Estimates for ideal, clean interfaces

hexagonal NbSe2 (0001) on a cubic Laves phase PrMg2 (111) substrate by estimated r2SCAN+rVV10 => work of separation 2.2 J/m²
orthorhombic Nd2S3 (101) on a cubic CaSe (100) substrate by estimated r2SCAN+rVV10 => work of separation 0.6 J/m²
tetragonal TlInTe2 (211) on a high-temperature BaSiO3 (001) substrate by estimated r2SCAN+rVV10 => work of separation 0.6 J/m²
cubic HfW2 (100) on an orthorhombic CoAsS (100) substrate by estimated r2SCAN+rVV10 (remark: this method failed a lab check: work of separation) => work of separation 4.3 J/m²
FeB-type ZrGe (001) on a tetragonal CuAu (110) substrate by estimated r2SCAN+rVV10 => work of separation 2.4 J/m²
tetragonal CuAu (001) on a rhombohedral NiS (11-20) substrate by estimated r2SCAN+rVV10 => work of separation 2.3 J/m²
body-centered cubic K (110) on an orthorhombic AgCuS (010) substrate by estimated r2SCAN+rVV10 (remark: this method failed a lab check: work of separation) => work of separation 1.1 J/m²
orthorhombic HfSi2 (010) on a D03-ordered Fe3Al (100) substrate by estimated r2SCAN+rVV10 => work of separation 4.6 J/m²
orthorhombic Mo2C (010) on a rhombohedral perovskite CsGeI3 (11-20) substrate by estimated r2SCAN+rVV10 (remark: this method failed a lab check: work of separation) => work of separation 1.6 J/m²
Cu3Au (111)–4H-structured SiC (10−10) interface by estimated r2SCAN+rVV10 (remark: this method failed its lab check) => work of separation 2.6 J/m²
tetragonal ZrS (001) on a body-centered cubic Na (110) substrate by estimated r2SCAN+rVV10 => work of separation 0.5 J/m²
Cu (001)–TaSi2 (11−21) interface by estimated r2SCAN+rVV10 (remark: this method has passed no lab check, and failed one on pairs that react) => work of separation 3.2 J/m²
TiO2 (110) (P4_2/mnm) on a cubic perovskite RbCaF3 (110) substrate by estimated r2SCAN+rVV10 => work of separation 1.5 J/m²
cubic HfRu (111) on a tetragonal NbAs (101) substrate by estimated r2SCAN+rVV10 => work of separation 3.6 J/m²
tetragonal Rb2HgO2 (110) on a pyroxene-type BiGaO3 (001) substrate by estimated r2SCAN+rVV10 => work of separation 0.6 J/m²
orthorhombic Pt2Ge3 (001) on a hexagonal Be (10-10) substrate by estimated r2SCAN+rVV10 => work of separation 2.6 J/m²
CuZn (110)–PbF2 (111) interface by estimated r2SCAN+rVV10 (remark: this method failed a lab check: a work of adhesion's change between two substrates) => work of separation 0.6 J/m²
orthorhombic Y4C5 (010) on an orthorhombic IrSi (010) substrate by estimated r2SCAN+rVV10 => work of separation 3.3 J/m²
tetragonal Zr3GeO8 (101) on an orthorhombic Ag3PS4 (100) substrate by estimated r2SCAN+rVV10 => work of separation 0.9 J/m²
tetragonal BaWO4 (001) on a cubic ZnS (100) substrate by estimated r2SCAN+rVV10 => work of separation 0.8 J/m²
cubic LaS (100) on an α-Al (111) substrate by estimated r2SCAN+rVV10 => work of separation 1.2 J/m²
P4/nmm HfSiS(001) on C2221 Y3TaO7(010) by estimated r2SCAN+rVV10 (remark: this method failed a lab check: work of separation) => work of separation 0.9 J/m²
C2/m Nb2Se(100) on Cmce P(010) by estimated r2SCAN+rVV10 (remark: this method failed a lab check: work of separation) => work of separation 1.3 J/m²
pyrite-type PdAs2 (100) on a tetragonal GeO2 (100) substrate by estimated r2SCAN+rVV10 (remark: this method failed a lab check: work of separation) => work of separation 0.4 J/m²